Surrogate-model predictions (not calculations):

1. amorphous SiO₂/HfO₂ with a mixed-oxide dipole layer (75% Sc, 25% Pr): ML-DFT-r2SCAN (remark: a learned potential made the glass; this method failed a lab check; the HfO2 is largely crystalline) threshold shift -0.268 V
2. lanthanum monosulfide (100) grown on cubic zirconia(110), lattice match 2: ML-r2SCAN+rVV10 (remark: this method failed a lab check) work of separation 1.22 J/m²
3. crystalline Ti₃AlC₄/amorphous alumina interface, with 7 interfacial O atoms per nm²: ML-DFT-r2SCAN (remark: a learned potential made the glass) unrelaxed work of separation 2.34 J/m²
4. LiBN (space group Immm, no. 71): ML-r2SCAN+rVV10 bulk modulus 96 GPa